Neural-network predictions for real and hypothetical materials (not simulated directly).

[ML-DFT-r2SCAN] NaZn₂GaO₄ (I-42m, tetragonal): effective mass of electrons = 0.28 m_e
[ML-r²SCAN+rVV10] Na₃CaY₃Te₇ (Pm, monoclinic): effective mass of electrons = 0.50 m_e
[ML-DFT-r2SCAN] Ba₂SbF₈ (Imm2, orthorhombic): effective mass of electrons = 4.4 m_e
[ML-DFT-r2SCAN] Pb₂UO₅ (C2/c, monoclinic): effective mass of electrons = 23.7 m_e